Estimates, from a fitted model

Columns: ML-estimated formation enthalpy [eV/atom]; ML-estimated shear modulus G [gigapascals]; ML-estimated polycrystalline bulk modulus [GPa]; ML-estimated highest phonon frequency [cm⁻¹]; ML-estimated temperature of fusion [K]
Sr2NiMoS6 | -1.3 25 58 445 1299
Tb2Sn2S7 | -1.4 35 74 350 1384
ordered Cs0.5K0.5F | -2.9 13 28.5 193 1007
Ba3N2 (tribarium dinitride) | -0.67 14 36.7 439 1203
SbFe2 | 0.02 31 105 253 1206
Y2SeO2 | -3.6 65 114 443 2341
CuSbSe | -0.17 23 58 232 853
K(NaTe)2 [I4/mmm] | -1.0 9 18.7 182 976
Rb2CCl6 | -1.3 5.0 10.4 855 588
Co2HoIn | -0.35 46 101 250 1497
YTaS4 | -1.6 26 60 402 1587
Zn2Sn | -0.01 26 57 158 602
Ti12Bi9Sb2 | -0.42 40 77 263 1428
V0.18Nb1.82SB [P63/mmc] | -1.0 120 202 631 2238
Rh3Nb5 [I4/mcm] | -0.28 64 227 279 1930
CaRuI3Br2 | -1.0 6.6 13.1 282 708
Na3Ag2I3F14 | -1.8 10 25.6 550 552
HfSb | -0.73 55 103 201 1971
CsAs2F7 | -2.4 7.4 12.0 649 445
FeWF6 | -2.5 19 21.9 628 889
Sm0.8Ce0.2Rh2 | -0.70 51 148 247 1738
NaAsH4C2O6 | -1.2 13 25.4 2693 566
LiOH4 [P-421c] | -0.68 13 15.3 2644 356
Ba2.99Ca0.01N | -0.45 4.1 12.5 261 833
Cs2SiH6 | -0.24 7.0 11.8 1956 601
TaAg3O4 | -1.4 18 93 745 1237
CuTe6N13 | 0.62 11 19.8 1470 526
MgMn2 | 0.00 50 84 320 1362
RbAlCl4 | -2.1 5.5 11.0 485 552
Tl(NaSe)2 [I4/mmm] | -0.8 12 22.9 200 877
HoTiSnPd5 | -0.8 44 140 244 1607
Ba2TaN3 [C2/c] | -1.3 32 67 845 1790